Formula; Space group; Case; Method; Result
IrCuSi; Fm-3m; (100)-oriented surface; ML-r²SCAN; adsorption energy of H by r2SCAN -0.51 eV
YOBr; P4/nmm; (001)-oriented surface; an ML model of the study of adsorption in HSE06 (starting from r2SCAN+rVV10's structures); adsorption energy of O by HSE06 3.47 eV